- double-layer RhSe: ML-r2SCAN+rVV10 (remark: this method failed a lab check) ideal work of separation 0.54 J/m2
- double-layer Pt2SbTe2: ML-r2SCAN+rVV10 (remark: this method failed a lab check) ideal work of separation 0.56 J/m2
- double-layer SnF4: ML-r2SCAN+rVV10 (remark: this method failed a lab check) ideal work of separation 0.47 J/m2
- bilayer ScSbSe4: ML-r2SCAN+rVV10 (remark: this method failed a lab check) ideal work of separation 0.29 J/m2
- double-layer Hg3AsSe4Ge: ML-r2SCAN+rVV10 (remark: this method failed a lab check) ideal work of separation 0.35 J/m2
- bilayer CdPI3: ML-r2SCAN+rVV10 (remark: this method failed a lab check) ideal work of separation 0.21 J/m2
- AuBiP2Se6 bilayer (space group No. 148): ML-r2SCAN+rVV10 (remark: this method failed a lab check) ideal work of separation 0.27 J/m2
- double-layer CrPS4: ML-r2SCAN+rVV10 (remark: this method failed a lab check) ideal work of separation 0.25 J/m2
- double-layer CrPSe3: ML-r2SCAN+rVV10 (remark: this method failed a lab check) ideal work of separation 0.29 J/m2
- double-layer ZrTeS: ML-r2SCAN+rVV10 (remark: this method failed a lab check) ideal work of separation 0.28 J/m2
- bilayer NbOsSe4: ML-r2SCAN+rVV10 (remark: this method failed a lab check) ideal work of separation 0.37 J/m2
- bilayer WFeO5: ML-r2SCAN+rVV10 (remark: this method failed a lab check) ideal work of separation 0.41 J/m2
- double-layer NbGa4O4F(H2O)2: ML-r2SCAN+rVV10 (remark: this method failed a lab check) ideal work of separation 0.52 J/m2
- double-layer YSI: ML-r2SCAN+rVV10 (remark: this method failed a lab check) ideal work of separation 0.20 J/m2
- double-layer NbFeSe3: ML-r2SCAN+rVV10 (remark: this method failed a lab check) ideal work of separation 0.32 J/m2
- ZrSbI bilayer (space group No. 59): ML-r2SCAN+rVV10 (remark: this method failed a lab check) ideal work of separation 0.29 J/m2
- bilayer Ge2Bi2Se5: ML-r2SCAN+rVV10 (remark: this method failed a lab check) ideal work of separation 0.31 J/m2
- double-layer TaS4Br: ML-r2SCAN+rVV10 (remark: this method failed a lab check) ideal work of separation 0.25 J/m2
- double-layer NbSe4I: ML-r2SCAN+rVV10 (remark: this method failed a lab check) ideal work of separation 0.27 J/m2
- double-layer ZnGa2Se4: ML-r2SCAN+rVV10 (remark: this method failed a lab check) ideal work of separation 0.30 J/m2
- double-layer SrHCl: ML-r2SCAN+rVV10 (remark: this method failed a lab check) ideal work of separation 0.37 J/m2
- double-layer ScI3: ML-r2SCAN+rVV10 (remark: this method failed a lab check) ideal work of separation 0.19 J/m2
- double-layer CrC2N2S2: ML-r2SCAN+rVV10 (remark: this method failed a lab check) ideal work of separation 0.22 J/m2
- bilayer As3Te4: ML-r2SCAN+rVV10 (remark: this method failed a lab check) ideal work of separation 0.36 J/m2
- double-layer As2S3: ML-r2SCAN+rVV10 (remark: this method failed a lab check) ideal work of separation 0.26 J/m2
- double-layer Mg(SeH)2: ML-r2SCAN+rVV10 (remark: this method failed a lab check) ideal work of separation 0.25 J/m2
- double-layer V3Te4: ML-r2SCAN+rVV10 (remark: this method failed a lab check) ideal work of separation 0.35 J/m2
- double-layer ScAsSe4: ML-r2SCAN+rVV10 (remark: this method failed a lab check) ideal work of separation 0.27 J/m2
- bilayer NaNbCl6: ML-r2SCAN+rVV10 (remark: this method failed a lab check) ideal work of separation 0.22 J/m2
- double-layer MnP2F12: ML-r2SCAN+rVV10 (remark: this method failed a lab check) ideal work of separation 0.19 J/m2
- double-layer ScSBr: ML-r2SCAN+rVV10 (remark: this method failed a lab check) ideal work of separation 0.21 J/m2
- double-layer CoSe2: ML-r2SCAN+rVV10 (remark: this method failed a lab check) ideal work of separation 0.69 J/m2